Surrogate-model predictions

ML-r2SCAN+rVV10 predicts that the L12 NbRh₃(111)/trigonal La₂O₂Se(0001) interface (remark: this method failed a lab check: work of separation) has a work of separation (WoS) of 1.68 J/m2. ML-r2SCAN+rVV10 gives the cubic TaC(100)/B2 TbZn(110) interface a work of separation (WoS) of 2.33 J/m2. ML-r2SCAN+rVV10 predicts that the body-centered cubic V(111)/t-HfO₂(101) interface (remark: this method failed a lab check: work of separation) has a work of separation (WoS) of 2.35 J/m2. ML-r2SCAN+rVV10 predicts that Imm2 Cu2SnTe3(010) on P63/mmc Hf(10-11) has a work of separation (WoS) of 2.43 J/m2.